- Cs2HfTe3O12 (space group R-3m): ML-r2SCAN shifted to the HSE06 gap n (E ∥ c, λ = 589 nm) 1.92
- H8 K3 Li1 Zn2 (space group P-3m1): ML-r2SCAN shifted to the HSE06 gap n (E ∥ c, λ = 589 nm) 1.77
- Ba3 O9 Ru1 Ti2 (space group R3m): ML-r2SCAN shifted to the HSE06 gap n (E ∥ c, λ = 589 nm) 2.62
- I6 Li1 Os1 Rb1 (space group P312): ML-r2SCAN+rVV10 shifted to the HSE06 gap n (E ∥ c, λ = 589 nm) 2.24
- RbBiOsO6 (space group P312): ML-r2SCAN shifted to the HSE06 gap n (E ∥ c, λ = 589 nm) 2.39
- F5 K1 Ni1 (space group I4/mcm): ML-r2SCAN shifted to the HSE06 gap n (E ∥ c, λ = 589 nm) 1.79
- Ca6 Co7 Mg3 O19 (space group Ima2): ML-r2SCAN+U shifted to the HSE06 gap n (E ∥ c, λ = 589 nm) 2.34
- Cs2NaHoMnH18 (space group P63/mmc): ML-r2SCAN shifted to the HSE06 gap n (E ∥ c, λ = 589 nm) 1.75
- Cr1 F6 Nb1 (space group R-3): ML-r2SCAN+U shifted to the HSE06 gap n (E ∥ c, λ = 589 nm) 1.70
- Na5Sr2Hf2F17 (space group P1): ML-r2SCAN shifted to the HSE06 gap n (E ∥ c, λ = 589 nm) 1.46
- Ag2 Bi1 Br6 Rb1 (space group R3): ML-r2SCAN+rVV10 shifted to the HSE06 gap n (E ∥ c, λ = 589 nm) 2.20
- Al1 Ca1 In1 S4 (space group Imma): ML-r2SCAN shifted to the HSE06 gap n (E ∥ c, λ = 589 nm) 2.47
- Li4 O12 Sb1 Ta3 (space group R3): ML-r2SCAN shifted to the HSE06 gap n (E ∥ c, λ = 589 nm) 2.05
- Li1 Na1 S1 (space group Pnma): ML-r2SCAN shifted to the HSE06 gap n (E ∥ c, λ = 589 nm) 1.97
- Ba1 Na1 O3 Rh1 (space group C2/m): ML-r2SCAN shifted to the HSE06 gap n (E ∥ c, λ = 589 nm) 2.17
- Pt1 S4 U2 (space group Fdd2): ML-r2SCAN shifted to the HSE06 gap n (E ∥ c, λ = 589 nm) 3.39
- Cr3 Na3 O8 Zr1 (space group R-3m): ML-r2SCAN+U shifted to the HSE06 gap n (E ∥ c, λ = 589 nm) 1.83
- RaGeTeO6 (space group P312): ML-r2SCAN shifted to the HSE06 gap n (E ∥ c, λ = 589 nm) 1.81
- ScSbO4 (space group I4/mmm): ML-r2SCAN shifted to the HSE06 gap n (E ∥ c, λ = 589 nm) 2.01
- Br6 Cl6 S2 Tc1 (space group Fdd2): ML-r2SCAN+rVV10 shifted to the HSE06 gap n (E ∥ c, λ = 589 nm) 2.37
- Ge3 Hg1 Mg6 O14 Zn1 (space group R-3m): ML-r2SCAN shifted to the HSE06 gap n (E ∥ c, λ = 589 nm) 1.87
- B1 Ge3 S15 Sb1 Se1 (space group P-1): ML-r2SCAN+rVV10 shifted to the HSE06 gap n (E ∥ c, λ = 589 nm) 2.59
- Be1 P4 Si2 Zn1 (space group I-4): ML-r2SCAN shifted to the HSE06 gap n (E ∥ c, λ = 589 nm) 3.26
- Bi2 Cl12 Li3 Na1 (space group P-3m1): ML-r2SCAN+U shifted to the HSE06 gap n (E ∥ c, λ = 589 nm) 2.02